Estimated by a model fitted to DFT

baddeleyite-type hafnium dioxide, defect pair of a lutetium-for-hafnium substitution and the nickel interstitial | surrogate HSE | pairing energy (energy cost of separating the pair) for Fermi energy at mid-gap: 0.43 eV
4H-silicon carbide [No. 186], defect pair of a gold-for-carbon substitution and a cobalt-for-carbon substitution | estimated HSE | pairing energy (energy cost of separating the pair) for Au_{C}¹⁻ + Co_{C}⁰ -> (Au_{C}–Co_{C})¹⁻: 1.29 eV